- scandium aluminum oxynitride glass (Al/(Sc+Al) = 0.38, N/(N+O) = 0.33): ML-r²SCAN (remark: a learned potential made the glass) formation energy -2.69 eV/atom
- BaLa2PdO5 [P41]: ML-r²SCAN hole mass 7.1 m_e
- MgS–Si0.5625Ge0.375Sn0.0625 heterointerface grown on Ge(110): ML-HSE06+SOC (remark: this method failed a lab check) hole barrier from the first layer into the second -2.41 eV
- rhombohedral Al2O3(01-12) with a hexagonal C(0001) overlayer: ML-r2SCAN+rVV10 (remark: this method failed a lab check) work of separation 0.40 J/m²
- AlP(001)/LaB6 interface: ML-r²SCAN interface energy 1.37 J/m²
- Ag3TaTe4(110) [P-43m], from the bulk band edges: ML-r2SCAN+rVV10 ionization energy 4.51 eV
- amorphous Zn0.8P0.2O1.3 on InAlAs2: ML-r2SCAN with hybrid band edges (remark: a learned potential made the glass; this method failed a lab check) electron barrier 0.26 eV
- Ca2Sb2O7 [C2/c], In substituting for Sb, optimal growth conditions for forming the defect: ML-r2SCAN with HSE06 band edges (remark: further charges may be stable) formation energy with Fermi level in mid gap 2.63 eV
- Ba2GaPbN [P21/m]: ML-r²SCAN shear modulus 21.7 GPa
- GaN–AlAs heterointerface grown on Al0.625Ga0.375N(0001): ML-HSE06+SOC (remark: this method failed a lab check) electron barrier from the first layer into the second 0.03 eV
- SrCu2O3 [I41/amd]: ML-r²SCAN estimated band gap 1.02 eV
- Pd2Fe3Ir3 [Immm]: ML-r²SCAN plasma frequency 3.48 eV
- ML SnS2 supported on Cr(110): ML-r2SCAN+rVV10 with HSE06 band edges (remark: this method failed a lab check) electron barrier 0.99 eV
- tetragonal SrGa4(101) deposited on cubic Mg2Sn(111): ML-r2SCAN+rVV10 with HSE06 band edges (remark: this method failed a lab check) electron barrier 0.08 eV
- SrMn2ZnTe6 [Pm]: ML-r²SCAN estimated band gap 0.00 eV
- ordered Ga0.75Al0.25P [I-42m], Ga on the P site: ML-HSE06 (remark: further charges may be stable) transition level above valence band (+1/0) 0.66 eV